Estimates for ideal, clean interfaces

estimated r2SCAN+rVV10 run on tetragonal CuBSe2 (110)/cubic Y2Ti2O7 (110) stack finished: work of separation = 0.36 J/m²
estimated r2SCAN+rVV10 run on fcc Al (100)/C15 NdMg2 (100) stack finished: work of separation = 2.07 J/m²
estimated r2SCAN+rVV10 run on Im-3m Ta(110) on Pnma LaAsTe(001) (remark: this method failed a lab check: work of separation) finished: work of separation = 1.83 J/m²
estimated r2SCAN+rVV10 run on hexagonal MoC (11-20)/tetragonal ThOTe (001) stack (remark: this method failed a lab check: work of separation) finished: work of separation = 0.94 J/m²
estimated r2SCAN+rVV10 run on cubic Rb2PtCl6 (111)/A-type Nd2O3 (0001) stack finished: work of separation = 0.87 J/m²
estimated r2SCAN+rVV10 run on kagome CoSn (20-21)/orthorhombic Mo2C (010) stack finished: work of separation = 3.5 J/m²
estimated r2SCAN+rVV10 run on δ-NbN (100)/c-BN (100) stack (remark: this method failed a lab check: work of separation) finished: work of separation = 2.83 J/m²
estimated r2SCAN+rVV10 run on tetragonal WSi2 (001)/X1-La2SiO5 (010) stack (remark: this method failed a lab check: work of separation) finished: work of separation = 1.27 J/m²
estimated r2SCAN+rVV10 run on Fm-3m NdTe(100) on P42/mnm IrO2(110) finished: work of separation = 3.01 J/m²
estimated r2SCAN+rVV10 run on YAlO3 (100) with a Sc (0001) overlayer (remark: this method failed a lab check: a work of adhesion's change between two substrates) finished: work of separation = 2.26 J/m²
estimated r2SCAN+rVV10 run on P4/mmm MnPd(110) on P4mm BaTiO3(210) (remark: this method failed a lab check: work of separation) finished: work of separation = 1.58 J/m²
estimated r2SCAN+rVV10 run on orthorhombic HfSi (001)/orthorhombic CuTe (001) stack finished: work of separation = 0.88 J/m²
estimated r2SCAN+rVV10 run on orthorhombic Hf3AlN (001)/hexagonal Zr5Al3C (10-10) stack finished: work of separation = 2.96 J/m²
estimated r2SCAN+rVV10 run on La(111) on RhSi(001) (FeSi structure) (remark: this method has passed no lab check, and failed one on pairs that react) finished: work of separation = 3.02 J/m²
estimated r2SCAN+rVV10 run on cubic ZrRh3 (111)/fcc Pd (110) stack finished: work of separation = 3.87 J/m²
estimated r2SCAN+rVV10 run on hexagonal Sr (10-10)/L10 NbIr (100) stack finished: work of separation = 2.92 J/m²
estimated r2SCAN+rVV10 run on tetragonal TiGa3 (112)/hexagonal TaB2 (10-11) stack finished: work of separation = 2.45 J/m²
estimated r2SCAN+rVV10 run on tetragonal TaTe4 (110)/tetragonal Bi2O2Se (101) stack (remark: this method failed a lab check: work of separation) finished: work of separation = 0.25 J/m²
estimated r2SCAN+rVV10 run on fcc Ni (100)/tetragonal Ti2N (111) stack finished: work of separation = 4.63 J/m²
estimated r2SCAN+rVV10 run on Pm-3m Ca3PN(110) on I-42d CuGaSe2(110) finished: work of separation = 1.16 J/m²
estimated r2SCAN+rVV10 run on tetragonal NbAs (101)/cubic TiCoSb (110) stack (remark: this method failed a lab check: work of separation) finished: work of separation = 2.73 J/m²
estimated r2SCAN+rVV10 run on Zn(0001) on NaTaO3(120) (orthorhombic perovskite structure) (remark: this method failed a lab check: a work of adhesion's change between two substrates) finished: work of separation = 0.4 J/m²
estimated r2SCAN+rVV10 run on MoSi2 (110) with an Al3Sc (111) overlayer (remark: this method has passed no lab check, and failed one on pairs that react) finished: work of separation = 2.79 J/m²
estimated r2SCAN+rVV10 run on α-Pt2Si (112)/cubic Co2MnGa (110) stack finished: work of separation = 3.92 J/m²